Cs2PtIBr3 [Amm2] was studied in ML-r2SCAN+rVV10, where its electron effective mass equals 0.82 mₑ.
Within ML-r2SCAN meta-GGA, Sr2MnOS3 [P21] is found to have an electron effective mass of 4.7 mₑ.
Na3Ag3P2 [Cmm2] was studied in ML-r2SCAN+rVV10, where its electron effective mass equals 0.273 mₑ.
Na2Zr(PO4)2 [P-3] was studied in ML-r2SCAN meta-GGA, where its electron effective mass equals 4.2 mₑ.
Within ML-r2SCAN+rVV10, Ba7MnIn2Cu2S12 [P21] is found to have an electron effective mass of 1.22 mₑ.
Ag3SbCd2O6 [C2/m] was studied in ML-HSE06 with spin–orbit coupling, where its electron effective mass equals 0.35 mₑ.
Within ML-r2SCAN+U, Ca7La9MnFe7O32 [Aem2] is found to have an electron effective mass of 7.5 mₑ.
Within ML-r2SCAN+U, Tm2V4RuS4O7 [Pbcn] is found to have an electron effective mass of 6.1 mₑ.
Cs2LiCuTe2 [Ibam] was studied in ML-r2SCAN+rVV10, where its electron effective mass equals 0.41 mₑ.
Within ML-r2SCAN+U, AlMoO3 [C2/c] is found to have an electron effective mass of 0.95 mₑ.
SnGeTe [P21/m] was studied in ML-r2SCAN+rVV10, where its electron effective mass equals 0.200 mₑ.
Within ML-r2SCAN+rVV10, K4BiF [Cmcm] is found to have an electron effective mass of 0.165 mₑ.